Cs2CaP2O6 in R-3m, (01-15) slab by ML-r2SCAN+rVV10 → ionization energy 4.66 eV
WAs2O7 in P2_1/c, (11-2) slab by ML-r2SCAN+U+rVV10 → ionization energy 7.89 eV
phenacite (Be2SiO4), (0001) slab by ML-r2SCAN → ionization energy 7.24 eV
V2Ir2O11 in Pbam, (010) slab by ML-r2SCAN+U → ionization energy 7.70 eV
NaGeH3 in Pnma, (210) surface by ML-r2SCAN → ionization energy 4.91 eV
K2ZnTe2 in Ibam, (010) surface by ML-r2SCAN+rVV10 → ionization energy 4.05 eV
CuAsOSe in P2_1, (10-1) slab by ML-r2SCAN → ionization energy 5.00 eV
CsAsO2 in P2_1, (100) slab by ML-r2SCAN → ionization energy 4.53 eV
Li2ZnGeS4 in Pc, (011) slab by ML-r2SCAN → ionization energy 6.23 eV
Na2Tl5Ag3Y2Hg2S14 in C2/m, (711) slab by ML-r2SCAN → ionization energy 5.01 eV
Lu2MnTiO6 in P2_1/c, (010) slab by ML-r2SCAN → ionization energy 4.75 eV
ordered Na0.5Cs0.5InTeS in R-3m, (0001) slab by ML-r2SCAN+rVV10 → ionization energy 2.34 eV
Cs2TiO3 in Cmcm, (001) slab by ML-r2SCAN+rVV10 → ionization energy 4.14 eV
TbSc3C3 in R3c, (11-20) slab by ML-r2SCAN (remark: 4f levels left out) → ionization energy 2.94 eV
LiSrP in P6_3/mmc, (11-20) slab by ML-r2SCAN+rVV10 → ionization energy 3.58 eV
Li3AcI6 in C2/m, (010) slab by ML-r2SCAN → ionization energy 6.69 eV
NaTiOF3 in P2_1/c, (010) slab by ML-r2SCAN → ionization energy 7.51 eV
PbAl2Ti2O8 in P-3, (0001) slab by ML-r2SCAN → ionization energy 6.16 eV
YMnInO5 in P2_1/c, (100) slab by ML-r2SCAN → ionization energy 5.79 eV
SnS in Pnma, (100) slab by ML-r2SCAN+rVV10 → ionization energy 4.73 eV
CaCdSe2 in P2/m, (111) slab by ML-r2SCAN+rVV10 → ionization energy 5.33 eV
NaBrF4 in P4/nmm, (001) slab by ML-r2SCAN+rVV10 → ionization energy 7.64 eV
C15H12N4O in P-1, (010) surface by ML-r2SCAN+rVV10 → ionization energy 5.18 eV
Al3SbSe3 in Pmm2, (120) slab by ML-r2SCAN+rVV10 → ionization energy 5.64 eV